Estimates, from a fitted model

Columns: ML-estimated band gap [eV]; ML-estimated formation enthalpy [eV atom⁻¹]; ML-estimated highest phonon frequency [wavenumbers]; ML-estimated Debye characteristic temperature [kelvin]
AlTe0.8Se0.2 | 1.93, -0.58, 411, 211
CsBa2GaW2Se10 | 1.69, -1.06, 346, 158
Na0.04Li0.96I | 5.94, -1.41, 165, 196
Rb2CdGeSe2Te2 | 1.78, -0.81, 264, 150
Rb0.85Cs0.15Cd4Ga5S12 | 2.98, -0.93, 399, 241
Li2Nb4Se4O19 | 3.61, -2.00, 963, 371
Ba8Zr7Se20S2 | 1.17, -1.93, 320, 228
LaTaN1.84F0.16O | 2.18, -2.30, 892, 413
Na0.5SnPb1.65Ba0.1S4 | 1.60, -0.65, 333, 203
Zn4CdTe8Ga2 | 1.71, -0.51, 212, 203
Sr2MgFe(CO3)4 | 3.40, -2.22, 1487, 468
Co0.05In0.95P (No. 216) | 1.37, -0.32, 326, 293
Na0.15Li1.85RuF6 | 2.42, -2.55, 642, 392
LiSmSe2 | 2.46, -1.90, 238, 245
PrLu0.85Al0.15Se3 | 1.57, -2.04, 256, 228
KPrCdTe3 | 1.78, -1.20, 166, 149
Ca0.2Sr0.8Ga2S4 | 3.77, -1.38, 417, 288
ScBr3 | 3.95, -1.99, 283, 165
Fe0.18In2.82S4 | 1.80, -0.70, 347, 245
Ba2CaSO6 | 5.21, -2.81, 954, 434
Pb0.6Sn0.4O | 1.22, -1.34, 482, 229
Zn0.19Hg0.81Se | 0.42, -0.32, 208, 161
CsMgBiSe3 | 1.33, -1.01, 267, 154
Er(AlS2)3 | 3.05, -1.59, 489, 341